Machine-learning estimates for materials that may not exist (not first-principles results)

Co3Ba/hafnium silicate by ML-r2SCAN (remark: a learned potential made the glass; this method failed a lab check) => eWF 3.63 eV